Calculated results with some random noise added

Within approximate r2SCAN, diffusing Ti interstitials carrying total charge +1 in ZnTe [F-43m] (zinc-blende, unpaired electrons: 3) is found to have an energy barrier for diffusion (excluding formation) (in all three dimensions) of 1.36 eV.
Within approximate r2SCAN, Ti-site Sr with an adjacent Ti vacancy carrying total charge -6 in anatase TiO2 (remark: The guest and the vacancy have formal charges of one sign, so they may repel, and be kept together only by the definition) is found to have an energy barrier for diffusion (excluding formation) (along [1 0 0]) of 2.06 eV.
Interstitial Cu with charge +2 in rutile SnO2 (unpaired electrons: 1) was studied in approximate HSE06, where its migration enthalpy (along [0 0 1]) equals 0.5 eV.
Within approximate HSE06, diffusing H interstitials in charge state +1 in SiGe, ordered as zinc blende (the real alloy is random) is found to have a migration barrier (in all three dimensions) of 0.95 eV.
Within approximate r2SCAN, Si in interstitial configuration in charge state 0 in zinc-blende GaAs is found to have a migration barrier (in all three dimensions) of 0.81 eV.
Within approximate r2SCAN, Ta_i^+5 in Y2O3 (bixbyite) (remark: r2SCAN's barrier changed by -0.42 eV from the smaller supercell to the larger, so it may not be converged in the cell's size; In r2SCAN a form with the displaced host atom further from the guest, or the host further rearranged, lies up to 0.8 eV below the lowest compact form) is found to have an activation energy for migration (in all three dimensions) of 2.3 eV.
Within approximate r2SCAN, the Cl interstitial in the -1 charge state in rock-salt MgO is found to have a migration enthalpy (in all three dimensions) of 1.04 eV.
Interstitial N atoms in hcp Ti was studied in approximate r2SCAN, where its energy barrier for diffusion (excluding formation) (in all three dimensions) equals 3.09 eV.